Estimated by a model fitted to DFT

silicon, substitutional As on the Si sublattice paired with a Mn_i interstitial
functional: surrogate HSE06
equilibrium binding energy at the valence band's top: -0.71 eV

cubic diamond (C), Sn on C's site next to Zn on C's site
functional: estimated HSE06
binding energy evaluated at mid-gap: 2.93 eV